K3LaBr6 [P21/c] / ML-r²SCAN+rVV10 shifted to the HSE06 gap / estimated onset above band gap: 0.075 eV